A fitted model's guesses for possibly hypothetical materials (not calculations):

When Ta₅₂Ge₂₄Se₂₄ glass (at.%) is calculated with ML-r²SCAN+rVV10 (remark: a learned potential made the glass), the density is 11.23 g/cm³.

When amorphous Ge49Zr28B23 oxide is calculated with ML-r²SCAN+rVV10 (remark: a learned potential made the glass), the density is 3.99 g/cm³.

We ran ML-r²SCAN+rVV10 on (SnO₂)₀.₇₆(SrO)₀.₂₄ glass (remark: a learned potential made the glass) and found that its density is 5.98 g/cm³.

We ran ML-r²SCAN+rVV10 on Al₀.₅₂Hf₀.₄₈O₁.₃₅N₀.₂₆ glass (remark: a learned potential made the glass) and found that its density is 6.81 g/cm³.

We ran ML-r²SCAN+rVV10 on amorphous Zn47In24Zr15Ga14 oxide (remark: a learned potential made the glass) and found that its density is 5.85 g/cm³.

When As₇Te₅₂S₄₁ glass (at.%) is calculated with ML-r²SCAN+rVV10 (remark: a learned potential made the glass), the density is 4.49 g/cm³.

We ran ML-r²SCAN+rVV10 on Si₀.₅₆Ti₀.₄₄O₀.₅₅N₀.₉₇ glass (remark: a learned potential made the glass) and found that its density is 3.42 g/cm³.

When (SiO₂)₀.₈₄₄(In₂O₃)₀.₁₅₆ glass is calculated with ML-r²SCAN+rVV10 (remark: a learned potential made the glass), the density is 3.33 g/cm³.

We ran ML-r²SCAN+rVV10 on La₉As₃₀Te₆₁ glass (at.%) (remark: a learned potential made the glass) and found that its density is 5.50 g/cm³.

When amorphous Zn59B31Ga6Mg4 oxide is calculated with ML-r²SCAN+rVV10 (remark: a learned potential made the glass), the density is 4.41 g/cm³.

When non-crystalline Mo₆₄Hf₃₆ (at.%) is calculated with ML-r²SCAN (remark: a learned potential made the glass), the density is 11.74 g/cm³.

When (ZnO)₀.₅₀₃(SnO₂)₀.₃₈(Ga₂O₃)₀.₀₈₄(P₂O₅)₀.₀₃₄ glass is calculated with ML-r²SCAN+rVV10 (remark: a learned potential made the glass), the density is 5.77 g/cm³.

We ran ML-r²SCAN on non-crystalline Co₆₅Nb₁₇Si₁₈ (at.%) (remark: a learned potential made the glass) and found that its density is 8.15 g/cm³.

We ran ML-r²SCAN on Zr₆₅B₂₂N₁₃ glass (at.%) (remark: a learned potential made the glass) and found that its density is 6.22 g/cm³.

When amorphous In58B16Sn15Na11 oxide is calculated with ML-r²SCAN+rVV10 (remark: a learned potential made the glass), the density is 5.95 g/cm³.

When amorphous Zr66Al34 oxynitride with 18% N is calculated with ML-r²SCAN+rVV10 (remark: a learned potential made the glass), the density is 4.88 g/cm³.

When Ge₄₅Sb₃₉Se₁₆ glass (at.%) is calculated with ML-r²SCAN+rVV10 (remark: a learned potential made the glass), the density is 5.55 g/cm³.

We ran ML-r²SCAN+rVV10 on Al₀.₃₈B₀.₃₅Si₀.₂₇O₁.₀₉N₀.₃₆ glass (remark: a learned potential made the glass) and found that its density is 2.56 g/cm³.

When Ge₅Se₇₄S₂₁ glass (at.%) is calculated with ML-r²SCAN+rVV10 (remark: a learned potential made the glass), the density is 3.75 g/cm³.

When (HfO₂)₀.₇₃₆(Al₂O₃)₀.₂₂₇(ZrO₂)₀.₀₃₇ glass is calculated with ML-r²SCAN+rVV10 (remark: a learned potential made the glass), the density is 7.52 g/cm³.

We ran ML-r²SCAN+rVV10 on (SiO₂)₀.₄₅₇(TeO₂)₀.₄(Al₂O₃)₀.₁₄₃ glass (remark: a learned potential made the glass) and found that its density is 3.66 g/cm³.

We ran ML-r²SCAN+rVV10 on Ge₁₇Si₈Se₅₀S₂₅ glass (at.%) (remark: a learned potential made the glass) and found that its density is 3.40 g/cm³.

When Co₃₈Al₁₇Zr₁₂Se₃₃ glass (at.%) is calculated with ML-r²SCAN+rVV10 (remark: a learned potential made the glass), the density is 5.92 g/cm³.

When amorphous Si72Zr17B11 oxide is calculated with ML-r²SCAN+rVV10 (remark: a learned potential made the glass), the density is 2.64 g/cm³.